At the ML-r2SCAN meta-GGA level, GdZr₃N₅ (space group Pm) shows a formation energy of -1.81 eV/atom.

According to an ML model of the study of a defect (r2SCAN, against HSE06's band edges, with one trapped carrier's self-interaction removed), a Sm substitutional on Sc in Sc2S3 (space group Fddd) (remark: further charges may be stable) has a defect's formation energy in mid-gap, under the growth that favours it of 0.52 eV.